- amorphous Fe52Co39Zr9: ML-r2SCAN (remark: a learned potential made the glass) energy of formation ΔE_f 0.0 eV per atom
- monoclinic Sr12Mg9As7P5N2 (space group P21, No. 4): ML-r²SCAN+rVV10 bulk modulus B 52 GPa
- amorphous Ti0.6Be0.4O1.6 on monolayer WSe2: ML-r²SCAN with hybrid band edges (remark: a learned potential made the glass; this method failed a lab check) conduction band lineup (Ti0.6Be0.4O1.6 measured from WSe2) 0.1 eV
- P21/c As2Se3(010) covered by P6/mmm LaZn5(10-10): ML-r²SCAN+rVV10 with HSE06 band edges (remark: this method failed a lab check) electron Schottky barrier 1.0 eV